Machine-learning estimates, not calculations

I-42m Cu2CdSnTe4(101)/Immm LiC(101) junction; ML-predicted r2SCAN+rVV10; work of separation: 0.42 J/m²
Cmcm SrSn(010)/Pm-3m yttrium hexaboride (111) junction; ML-predicted r2SCAN+rVV10; work of separation: 0.99 J/m²
F-43m gallium antimonide (110)/Pnma lead chloride (101) junction; ML-predicted r2SCAN+rVV10; work of separation: 0.56 J/m²
F-43m aluminum phosphide (110)/Immm cesium peroxide (011) junction; ML-predicted r2SCAN+rVV10; work of separation: 0.32 J/m²
Fd-3m LuRh2(100)/Pm-3m LiTl(100) junction; ML-predicted r2SCAN+rVV10; work of separation: 2.45 J/m²
P63/mmc InGaO3(10-10) on R-3m KLuS2(0001); ML-predicted r2SCAN+rVV10; work of separation: 0.54 J/m²
P63/mcm Zr5Si3(10-10) on Pnma CaSnO3(100); ML-predicted r2SCAN+rVV10 (remark: this method failed a lab check: work of separation); work of separation: 3.63 J/m²
CuPd(110) on C40-structured tantalum disilicide (0001); ML-predicted r2SCAN+rVV10 (remark: this method has passed no lab check, and failed one on pairs that react); work of separation: 4.04 J/m²
sodium(110) on cubic perovskite-structured potassium tantalate (110); ML-predicted r2SCAN+rVV10 (remark: this method failed a lab check: a work of adhesion's change between two substrates); work of separation: 0.81 J/m²
P4/mbm V3B2(201)/Cmcm niobium monoboride (010) junction; ML-predicted r2SCAN+rVV10; work of separation: 4.89 J/m²
P4/mmm CuAu(101)/Pnma cesium sulfide (001) junction; ML-predicted r2SCAN+rVV10 (remark: this method failed a lab check: work of separation); work of separation: 0.7 J/m²
P6_3/mmc zirconium(0001)/Pna2_1 bismuth indate (100) junction; ML-predicted r2SCAN+rVV10 (remark: this method failed a lab check: work of separation); work of separation: 4.4 J/m²
P4_2/mnm iron(II) fluoride (110)/Pa-3 iron disulfide (100) junction; ML-predicted r2SCAN+rVV10; work of separation: 0.85 J/m²
I4_1md tantalum arsenide (103)/P4_2/mmc platinum(II) sulfide (112) junction; ML-predicted r2SCAN+rVV10 (remark: this method failed a lab check: work of separation); work of separation: 1.51 J/m²
Cmcm BaPd(010)/P2_13 cobalt monosilicide (111) junction; ML-predicted r2SCAN+rVV10; work of separation: 2.15 J/m²
P6/mmm titanium diboride (0001)/R3m molybdenum disulfide (0001) junction; ML-predicted r2SCAN+rVV10 (remark: this method failed a lab check: work of separation); work of separation: 3.25 J/m²
Pm-3m PrMg(110)/I-4 Zr3Te(110) junction; ML-predicted r2SCAN+rVV10; work of separation: 2.29 J/m²
P63/mmc Ru(10-10) on Pmmm KAuO2(010); ML-predicted r2SCAN+rVV10 (remark: this method failed a lab check: work of separation); work of separation: 0.51 J/m²
P-3m1 TiSe2(0001) on Fm-3m SnTe(100); ML-predicted r2SCAN+rVV10 (remark: this method failed a lab check: work of separation); work of separation: 0.42 J/m²
Im-3m lithium(111)/Pm-3m YZn(111) junction; ML-predicted r2SCAN+rVV10; work of separation: 1.81 J/m²
indium(101) on molybdenum disilicide-structured tungsten disilicide (101); ML-predicted r2SCAN+rVV10 (remark: this method has passed no lab check, and failed one on pairs that react); work of separation: 1.71 J/m²
P6_3/mmc scandium monotelluride (10-11)/Fm-3m magnesium selenide (100) junction; ML-predicted r2SCAN+rVV10 (remark: this method failed a lab check: work of separation); work of separation: 0.7 J/m²
C2/m NbTe2(10-1) on P21212 As2SO6(001); ML-predicted r2SCAN+rVV10 (remark: this method failed a lab check: work of separation); work of separation: 0.2 J/m²
cerium(111) on Ta-terminated tantalum nitride (10−12) (tungsten carbide type); ML-predicted r2SCAN+rVV10 (remark: this method has passed no lab check, and failed one on pairs that react); work of separation: 3.2 J/m²